Machine-learning estimates, not calculations

compound	functional	remark	work of separation [J m⁻²]
film of CsCl-type PrCd(100) on cubic strontium zirconate (100)	ML-estimated r2SCAN+rVV10	this method failed a lab check: work of separation	1.64
P4/mmm TiAlN2(001) [rock salt (100)] on Pnnm FeSe2(001)	ML-estimated r2SCAN+rVV10	this method failed a lab check: work of separation	1.96
film of tetragonal copper dialuminide (211) on hexagonal magnesium(10-11)	ML-estimated r2SCAN+rVV10	-	1.84
film of rhombohedral LiPb(01-12) on cubic V3Sn(100)	ML-estimated r2SCAN+rVV10	-	1.85
film of hexagonal tantalum disilicide (10-11) on tetragonal tungsten disilicide (110)	ML-estimated r2SCAN+rVV10	-	3.49
film of monoclinic niobium ditelluride (20-1) on cubic yttrium dihydride (111)	ML-estimated r2SCAN+rVV10	-	1.5
film of orthorhombic Y3TaO7(100) on orthorhombic germanium monosulfide (001)	ML-estimated r2SCAN+rVV10	-	1.19
film of α-MoGe2(100) on orthorhombic Ca3VN3(001)	ML-estimated r2SCAN+rVV10	this method failed a lab check: work of separation	1.76
I-4 Zr3Te(100) on P63/mmc MgMoN2(10-12)	ML-estimated r2SCAN+rVV10	this method failed a lab check: work of separation	3.17
film of orthorhombic strontium zirconate (001) on perovskite yttrium scandate (001)	ML-estimated r2SCAN+rVV10	-	3.34
film of rhombohedral MgAl2Se4(0001) on monoclinic germanium disulfide (001)	ML-estimated r2SCAN+rVV10	-	0.19
film of α-Pa(110) on tetragonal dititanium nitride (210)	ML-estimated r2SCAN+rVV10	-	3.74
film of rhombohedral diyttrium carbide (0001) on cubic ScPd3(111)	ML-estimated r2SCAN+rVV10	-	3.08
P-3m1 CaCd2P2(10-11) on P63mc ZnO(10-10)	ML-estimated r2SCAN+rVV10	-	1.12
film of trigonal Ni2In3(10-10) on orthorhombic Pt2Ge3(001)	ML-estimated r2SCAN+rVV10	-	2.25
Pm-3n Nb3Sn(110) on Fm-3m Cu(110)	ML-estimated r2SCAN+rVV10	-	3.75